Machine-learning estimates for real and hypothetical materials (not first-principles results).

the InAlP (In fraction 0.5)/In0.5Al0.375Ga0.125As heterojunction on In0.375Al0.625As(110) was studied in ML-HSE06 with spin–orbit coupling (remark: this method failed a lab check), where its conduction band offset of In0.5Al0.375Ga0.125As with respect to In0.5Al0.5P equals -0.23 eV.

BiH8C14N [P3] (at 300 K) was studied in ML-DFT (r2SCAN), where its lattice thermal conductivity κ_pure of isotopically pure material equals 10.6 W/m·K.

Within ML-DFT (r2SCAN), Ir2 O7 Sb2(111) surface [Fd-3m] is found to have a surface energy per unit area of 0.94 J m-2.

Cs1 F2 Li1(021) surface [C2/c] (from the bulk band edges) was studied in ML-hybrid DFT (HSE06), where its ionisation energy equals 7.90 eV.

Within ML-DFT (r2SCAN), YCu2Ag2As2 [P63/mcm] is found to have a heat of formation of -0.38 eV per atom.

Within ML-G0W0 with spin-orbit coupling, As4 Sb1 Te7 [P-3m1] is found to have an estimated E_gap of 0.33 eV.

Within ML-r2SCAN and r2SCAN+rVV10, F2 O1 Pt1 [Pbcn] is found to have a high-frequency dielectric constant ε∞ of 6.04.

Within ML-r2SCAN+rVV10, a single gallium impurity atom in C [P63/mmc] is found to have an enthalpy of solution from the pure element of 6.91 eV.

Ir(001) on Al2SiO5(001) (andalusite structure) was studied in ML-r2SCAN+rVV10 with HSE06 band edges, where its Schottky barrier to the conduction band equals 4.08 eV.

Within ML-r2SCAN+U, Cr2 F28 Hf3 Pt6 [Ima2] is found to have a bulk modulus B of 42.3 GPa.

The N_Mg defect in Al2 Mg2 Se5 [R-3m] was studied in ML-hybrid DFT (HSE06) (remark: further charges may be stable), where its (0/-1) charge transition level above the VBM equals 1.01 eV.

Within ML-hybrid DFT (HSE06), the Nb_Hf defect in Hf1 O2 [Pbcn] (remark: further charges may be stable) is found to have a (+1/0) charge transition level above the VBM of 3.85 eV.

Within ML-r2SCAN+rVV10, Ba3BiAs [Cmcm] is found to have a heat of formation of -1.22 eV per atom.

the 3C-SiC(110)–Ni2Ge interface was studied in ML-DFT (r2SCAN), where its interfacial energy equals 1.93 J m-2.

Ba6 Cr1 Pt2 Ru1 Ta8 [P-3m1] was studied in ML-r2SCAN+rVV10, where its bulk modulus B equals 38.4 GPa.

Ag1 Br3 F2 Na2 Zn1(100) surface [Pnma] (from the bulk band edges) was studied in ML-DFT (r2SCAN), where its ionisation energy equals 6.15 eV.